Note: every value here is a machine-learned estimate of the named method's result; none was calculated or measured. Some random noise has been added.

Next is Sb on Si(111) with the Ru interstitial at the interface (remark: an idealized interface), where ML-estimated r2SCAN puts the interfacial dopant segregation energy at -1.1 eV.
Note that the ML-estimated HSE06 total complex binding energy (summed formation energies of the neutral constituents minus that of the neutral cluster) for a single PS2V defect in silicon is about 6.8 eV.
Within the ML-estimated HSE06 approximation, the pair binding energy (energy of the isolated neutral defects minus that of the neutral pair) for the nearest-neighbour pair of an interstitial O atom and Se on the O sublattice in Ga2O3 (C2/m) takes the value 0.3 eV.
The ML-estimated r2SCAN+rVV10 impurity-modified work of separation for Rh(111) on rhombohedral perovskite-type LaAlO3(10-10) with a sheet density of 6.4e14 H atoms per cm² where the two meet (remark: this method failed a lab check: a work of adhesion's change between two substrates) is 1.2 J/m².
For substitutional C at the interface between VIr3 (relaxed from COD 1538096) and Si(111) (remark: an idealized interface), the best-site segregation energy (interface minus semiconductor interior) at the ML-estimated r2SCAN level of theory is -0.11 eV.
Within the ML-estimated r2SCAN approximation, the bulk-to-interface segregation energy for the S_i defect at the interface of ZrSi2 on Ge(001) (remark: an idealized interface) takes the value about -3.7 eV.
The value we adopt for the ML-estimated HSE06 binding energy of the first-neighbour pair formed by Ca on the Mo sublattice and Sb occupying one S site in monolayer MoS2 (remark: all defects neutral) is 0.53 eV.
What does ML-estimated HSE06 give for the defect binding energy (pair and separate parts all uncharged, positive means bound) of a pair of adjacent defects in germanium comprising vanadium at a site normally held by Ge and the Ru_Ge substitutional defect? 1.9 eV.
